Output of a DFT surrogate.

Crystal & Space group & Theory & Remark & Result \\
\hline
As3 Ca1 Co1 La6 Ru4 & #115 & ML-r2SCAN & - & interband ε2 (0.5 eV) 35.4 \\
RbHgAsSe3 & P21/c & ML-r2SCAN+SOC & - & conduction spin splitting 0.0 meV \\
Y-Ir-Cu-Al compound Y2IrCu3Al4 & #6 & ML-r2SCAN & - & elastic constant (C66) 55.7 GPa \\
Ta2O5–HfO2–ZrO2 glass (58.7 mol% Ta2O5, 25.4 mol% HfO2, 15.9 mol% ZrO2) & - & ML-r2SCAN with HSE06's shift & a learned potential made the glass; this method failed a lab check & refractive index at 633 nm 2.110 \\